ML estimates for real and hypothetical materials (not simulated directly).

Compound & Symmetry & System & Theory & Remark & VBM depth below vacuum [eV] \\
\hline
monoclinic Ba$_{4}$Sr$_{4}$Mg$_{3}$ZnP$_{8}$(11-1) & P2$_{1}$/m & - & ML-GGA-PBEsol & - & 3.08 \\
GeO2 & Pnma & (001) surface & ML-r2SCAN+U & - & 8.30 \\
orthorhombic CdSeF$_{4}$(100) & Cmcm & - & ML-r²SCAN & - & 7.21 \\
tetragonal potassium beryllium aluminum arsenide KBeAlAs$_{2}$(001) & I-4m2 & - & ML-r2SCAN+rVV10 & - & 1.61 \\
GaAlTe2 & P-1 & (10-1) surface & ML-r2SCAN+rVV10 & - & 5.17 \\
Rb2SeCl4 & I4/mmm & (101) surface & ML-r2SCAN+rVV10 & - & 5.36 \\
monoclinic NaCdBS$_{3}$(010) & Cc & - & ML-r2SCAN+rVV10 & - & 5.77 \\
tetragonal CsLiTeO$_{4}$(100) & I-4 & - & ML-r²SCAN & - & 7.07 \\
monoclinic Sn$_{2}$N$_{2}$S(101) & P2/m & - & ML-r²SCAN & - & 5.93 \\
monoclinic SbNbReO$_{6}$(110) & P2$_{1}$/c & - & ML-r²SCAN & - & 5.04 \\
perovskite NdMnO$_{3}$(121) & - & - & ML-r²SCAN & 4f levels left out & 4.83 \\
orthorhombic NaSiBO$_{4}$(100) & Pca2$_{1}$ & - & ML-r2SCAN+rVV10 & - & 6.26 \\